{"formula": "K2SrGd2ZnSe6", "sg": "R3", "case": "(11-20) surface, from the bulk band edges", "xc": "ML-HSE06", "ionisation energy [eV]": 5.24}
{"formula": "SrY2O4(311)", "sg": "Fd-3m", "case": "from the bulk band edges", "xc": "ML-r2SCAN", "ionisation energy [eV]": 4.71}
{"formula": "BiTe2PSe(100)", "sg": "P21/m", "case": "from the bulk band edges", "xc": "ML-r2SCAN+rVV10", "ionisation energy [eV]": 5.02}
{"formula": "ZrCoSb", "sg": "F-43m", "case": "(100) surface, from the bulk band edges", "xc": "ML-r2SCAN+rVV10", "ionisation energy [eV]": 4.24}
{"formula": "Ag2CdGeS4", "sg": "Pmn21", "case": "(230) surface, from the bulk band edges", "xc": "ML-HSE06", "ionisation energy [eV]": 6.16}
{"formula": "BeTiN2(210)", "sg": "Pnma", "case": "from the bulk band edges", "xc": "ML-HSE06", "ionisation energy [eV]": 5.85}
{"formula": "BaFe2Se4", "sg": "I422", "case": "(100) surface, from the bulk band edges", "xc": "ML-r2SCAN+rVV10", "ionisation energy [eV]": 5.71}
{"formula": "Sb4(As2Se6)3(10-4)", "sg": "P21/c", "case": "from the bulk band edges", "xc": "ML-HSE06", "ionisation energy [eV]": 5.71}
{"formula": "Cd(OH)F", "sg": "P21/c", "case": "(100) surface, from the bulk band edges", "xc": "ML-r2SCAN+rVV10", "ionisation energy [eV]": 7.00}
{"formula": "CaMnHf2Se6(100)", "sg": "C2", "case": "from the bulk band edges", "xc": "ML-r2SCAN+rVV10", "ionisation energy [eV]": 4.90}
{"formula": "KLiPrNbO5(001)", "sg": "P4/nmm", "case": "from the bulk band edges", "xc": "ML-r2SCAN", "remark": "4f levels left out", "ionisation energy [eV]": 4.41}
{"formula": "Sr3H2Fe2O5Se2(001)", "sg": "I4/mmm", "case": "from the bulk band edges", "xc": "ML-HSE06", "ionisation energy [eV]": 5.71}
{"formula": "LaYO3(310)", "sg": "I4/mcm", "case": "from the bulk band edges", "xc": "ML-r2SCAN", "ionisation energy [eV]": 4.98}
{"formula": "Ba2MgSbAs(131)", "sg": "Cmc21", "case": "from the bulk band edges", "xc": "ML-HSE06", "ionisation energy [eV]": 3.45}
{"formula": "AgVAs2O8", "sg": "P21/c", "case": "(010) surface, from the bulk band edges", "xc": "ML-r2SCAN+U", "ionisation energy [eV]": 7.48}
{"formula": "Gd3TcO7(010)", "sg": "Cmcm", "case": "from the bulk band edges", "xc": "ML-r2SCAN", "ionisation energy [eV]": 4.39}
{"formula": "Cd3BeTe4", "sg": "I-42m", "case": "(101) surface, from the bulk band edges", "xc": "ML-HSE06", "ionisation energy [eV]": 5.75}
{"formula": "La6MoO12(2-1-16)", "sg": "R-3", "case": "from the bulk band edges", "xc": "ML-r2SCAN", "ionisation energy [eV]": 5.47}
{"formula": "CsPdF3(110)", "sg": "Pm-3m", "case": "from the bulk band edges", "xc": "ML-HSE06", "ionisation energy [eV]": 7.63}
{"formula": "YBr3", "sg": "R-3", "case": "(0001) surface, from the bulk band edges", "xc": "ML-HSE06", "ionisation energy [eV]": 8.09}
{"formula": "KCoF4(100)", "sg": "P213", "case": "from the bulk band edges", "xc": "ML-r2SCAN", "ionisation energy [eV]": 7.82}
{"formula": "Li4AlGa3H4Cl12(010)", "sg": "P21/c", "case": "from the bulk band edges", "xc": "ML-r2SCAN+rVV10", "ionisation energy [eV]": 7.91}
{"formula": "SrCa2H6(012)", "sg": "Immm", "case": "from the bulk band edges", "xc": "ML-r2SCAN", "ionisation energy [eV]": 4.71}
{"formula": "Na4WO5(100)", "sg": "P-1", "case": "from the bulk band edges", "xc": "ML-r2SCAN+U", "ionisation energy [eV]": 4.39}